These calculated values have been blurred a little, so none is exact.

If approximate r2SCAN (Ansatz, on VASP's structure, smearing ev: 0.3) is used for C for Si in the film (site 12, with 8 Ti and 1 Si as neighbours) at a contact of amorphous Ti0.50Si0.50 on Si, sample 18, the resulting segregation energy E_seg from the bulk is 0.19 eV.
Q: What is the approximate HSE06 + SOC segregation energy E_seg from the bulk for As substituting for Ge in plane 3 at the interface of amorphous Ti0.33(Si,Ge)0.67 on Si0.5Ge0.5 (site 4, with 1 Ti, 1 Ge and 3 Si neighbors, sample 4)? A: -0.4 eV.
The entry for a vacancy on the La sublattice in hexagonal La2O3 (P-3m1) records the approximate HSE06 hybrid DFT metastable trap depth Ec − Et (−2/−3) as 4.2 eV.
Q: What is the approximate r2SCAN (VASP, relaxed) segregation energy E_seg from the bulk for the Al-on-Ge defect in atomic layer 5 (site 3, next to 3 Ge and 1 Si atoms) of the Si0.5Ge0.5/amorphous Ti0.50(Si,Ge)0.50 junction, sample 9? A: about -0.24 eV.
The predicted ΔEm ([0 0 1] direction) for P migration by the interstitial mechanism in SiO2 (P3221, α-quartz, charge -1), using approximate r2SCAN meta-GGA, is 1.16 eV.
Note on a defect pair of F substituting for O and F substituting for O in B1 MgO: binding energy Eb for Fermi level in the middle of the gap (positive means attraction) with approximate HSE06 hybrid DFT is about -0.79 eV.
The value we adopt for the approximate r2SCAN (VASP, relaxed, spin orbit: False) segregation energy E_seg from the bulk of the In-doped a-Ti0.50Si0.50/Si contact (sample 13, dopant on Si site 1 in the film, coordination 3 Ti + 3 Si) is about -1.29 eV.
In the approximate r2SCAN meta-GGA description of vacancy-mediated Ge diffusion on the Si sublattice in 3C-SiC (F-43m, net charge 0, unpaired electrons: 2), the three-dimensional migration energy is 4.90 eV.
